Machine-learning estimates, not calculations

At the ML-estimated HSE06 level, In on Hf's site next to Zr on Hf's site in HfO2 (Pca21) (remark: shallow levels aren't counted) shows an E(+1/0) - E_VBM of 0.47 eV.
According to ML-predicted HSE06, vanadium in an interstitial position neighboring a silicon substitutional on gallium in GaN (remark: shallow levels aren't counted) has an E(+3/+2) - E_VBM of 1.56 eV.